Approximate values: calculated results with some random noise added.

If you need the complex binding energy for (Mg_Zn–F_i)⁰ formed from Mg_Zn⁰ + F_i⁰ (positive if bound) for a Mg–F defect pair (Mg_Zn–F_i) in monoclinic indium gallium zinc oxide (InGaZnO4) (No. 10, chemically ordered alloy) (remark: Mg_Zn–F_i can rearrange into a lower defect; F_i can rearrange into a lower defect), approximate PBE0 gives 0.43 eV.
The complex binding energy for (Sc_Hf–Ta_Hf)⁻⁶ formed from Sc_Hf⁻¹ + Ta_Hf⁻⁵ (positive if bound) obtained with approximate DFT (r2SCAN) for a Sc–Ta defect pair (Sc_Hf–Ta_Hf) in o-hafnium(IV) oxide (No. 29) (remark: some electrons of Sc_Hf–Ta_Hf(-6) may be the host's own; Sc_Hf–Ta_Hf(-6) may not be converged; some electrons of Ta_Hf(-5) may be the host's own; Ta_Hf(-5) may not be converged) is -0.55 eV.
Going by approximate hybrid DFT (HSE06), the complex binding energy for Fermi level at the conduction band minimum (positive if bound) for a Si–Si defect pair (Si_Ga–Si_In) in CuAu-I ordered InGaAs2 (chemically ordered alloy) (remark: Si_Ga–Si_In(+2) can rearrange into a lower defect) should be about -0.29 eV.
When a Sc–vacancy defect pair (Sc_Ga–V_Ga) in wurtzite gallium mononitride (No. 186) (remark: Sc_Ga–v_Ga can rearrange into a lower defect) is treated with approximate DFT (r2SCAN), the complex binding energy for (Sc_Ga–V_Ga)⁻² formed from Sc_Ga⁰ + V_Ga⁻² (positive if bound) is 0.07 eV.
The approximate hybrid DFT (HSE06) complex binding energy for (F_O–Li_Be)⁺¹ formed from F_O⁺¹ + Li_Be⁰ (positive if bound) for a F–Li defect pair (F_O–Li_Be) in α-beryllium monoxide is 0.77 eV.
The approximate hybrid DFT (HSE06) number for the complex binding energy for Fermi level at the conduction band minimum (positive if bound) of a Na–Na defect pair (Na_Zn–Na_Zn) in sphalerite (zinc monosulfide) is about -0.59 eV.
For a system consisting of C on O's site next to Sr on Hf's site in HfO2 (Pca21) (remark: C_O–Sr_Hf(+5) has rearranged away from the named sites; C_O–Sr_Hf(+5) may not be converged; the host may rearrange around C_O(+6); C_O(+6) may not be converged), the approximate DFT (r2SCAN) complex binding energy for (C_O–Sr_Hf)⁺⁵ formed from C_O⁺⁶ + Sr_Hf⁻¹ (positive if bound) is about 2.3 eV.
When a C–Sr defect pair (C_O–Sr_Hf) in ferroelectric orthorhombic hafnium(IV) oxide is treated with approximate hybrid DFT (HSE06), the complex binding energy for Fermi level at the conduction band minimum (positive if bound) is -1.67 eV.
Evaluating the complex binding energy for (B_Al–V_Al)⁻³ formed from B_Al⁰ + V_Al⁻³ (positive if bound) for a B–vacancy defect pair (B_Al–V_Al) in wurtzite aluminium nitride (No. 186) (remark: B_Al–v_Al can rearrange into a lower defect; v_Al can rearrange into a lower defect) with approximate hybrid DFT (HSE06) gives about 0.40 eV.
For a system consisting of an Y–Cu defect pair (Y_Hf–Cu_i) in monoclinic hafnium(IV) oxide, the approximate PBE0 complex binding energy for (Y_Hf–Cu_i)⁰ formed from Y_Hf⁻¹ + Cu_i⁺¹ (positive if bound) is about 0.62 eV.
In the approximate DFT (r2SCAN) description of Cd on Ga's site next to a vacancy of N in wurtzite GaN (P63mc), the complex binding energy for (Cd_Ga–V_N)⁺² formed from Cd_Ga⁰ + V_N⁺² (positive if bound) is about 2.10 eV.
Based on approximate DFT (r2SCAN), the complex binding energy for (Ga_Ge–Ga_Ge)⁻² formed from Ga_Ge⁻¹ + Ga_Ge⁻¹ (positive if bound) for a Ga–Ga defect pair (Ga_Ge–Ga_Ge) in rutile germanium(IV) oxide (No. 136) is estimated at about -0.51 eV.
Within approximate PBE0, the complex binding energy for (N_O–V_O)⁺¹ formed from N_O⁻¹ + V_O⁺² (positive if bound) for a N–vacancy defect pair (N_O–V_O) in rhombohedral lanthanum aluminium oxide comes to about 0.66 eV.
